ML estimates.

Task: estimate the ML-r²SCAN result for the (01-11) facet of rhombohedral Mg2Ti2Co15 in R-3m.
Answer: E_surf 2.23 J/m^2

Q: What does ML-r²SCAN give for cubic Mn3Cu3O4 in I-43d?
A: The electron effective mass m* is 0.69 m_0.